Surrogate-model predictions

Within ML-predicted r2SCAN+rVV10, I-42d ZnGeAs2(100) on Pm-3m CsPbCl3(100) is found to have an ideal work of separation (W<sub>sep</sub>) of 0.44 J/m2.
P21/c MoO2(100) on Pnnm RuP2(001) was studied in ML-predicted r2SCAN+rVV10 (remark: this method failed a lab check: work of separation), where its ideal work of separation (W<sub>sep</sub>) equals 2.17 J/m2.
Pm-3n Nb3Te(100) on Pnma Ca2Si(001) was studied in ML-predicted r2SCAN+rVV10 (remark: this method failed a lab check: work of separation), where its ideal work of separation (W<sub>sep</sub>) equals 1.78 J/m2.
Within ML-predicted r2SCAN+rVV10, MgSe<sub>2</sub>(110) [Pa-3] on CdZnTe<sub>2</sub>(100) [P-4m2] [zincblende (110)] is found to have an ideal work of separation (W<sub>sep</sub>) of 0.83 J/m2.
Al(111)/cubic perovskite-type KMgF<sub>3</sub>(110) was studied in ML-predicted r2SCAN+rVV10 (remark: this method failed a lab check: a work of adhesion's change between two substrates), where its separation work equals 0.5 J/m2.
TmIn<sub>3</sub>(110) [Pm-3m] on LaNi<sub>2</sub>(111) [Fd-3m] was studied in ML-predicted r2SCAN+rVV10, where its ideal work of separation (W<sub>sep</sub>) equals 2.45 J/m2.
Within ML-predicted r2SCAN+rVV10, CuZn(110)/fluorite-type ThO<sub>2</sub>(110) (remark: this method failed a lab check: a work of adhesion's change between two substrates) is found to have a separation work of 1.02 J/m2.
Within ML-predicted r2SCAN+rVV10, In(101) on HfGeO4(001) (scheelite structure) (remark: this method failed a lab check: a work of adhesion's change between two substrates) is found to have a separation work of 0.46 J/m2.